Compound	Symmetry	System	Functional	Remark	Result
orthorhombic Sr3H12C18F10	Pbca	temp. 300 K	ML-r2SCAN meta-GGA	-	lattice contribution to thermal conductivity in the isotopically pure limit 1.52 W/(m·K)
LaY3Se6	R-3c	carriers: both	ML-HSE06 with spin-orbit coupling where it matters, averaged at 300 K, over all directions	-	average hole effective mass (HSE06) 0.69 m₀
interface between amorphous Ga0.7Sn0.3O1.41N0.16 and gallium nitride	-	-	ML-r2SCAN with hybrid band edges	a learned potential made the glass; this method failed a lab check	electron injection barrier -0.55 eV
amorphous Ni36Ta34Co30 oxide	-	-	ML-r2SCAN meta-GGA	a learned potential made the glass	low-frequency dielectric constant 15.2
orthorhombic Zr3Si2S	Pmmn	-	ML-r2SCAN meta-GGA	-	plasma energy ħω_p 3.48 eV
Cu(111) on YF3(001) (β-YF3 structure)	-	-	ML-r2SCAN+rVV10 with HSE06 band edges	-	Schottky barrier Φn 4.50 eV
tetragonal ScHfSn	P4/nmm	-	ML-r2SCAN meta-GGA	-	predicted Eg 0.00 eV
Fm-3m KCl(110) on P63/mmc Nb2GaC(0001)	-	-	ML-r2SCAN+rVV10	this method failed a lab check	W_sep 0.89 J m-2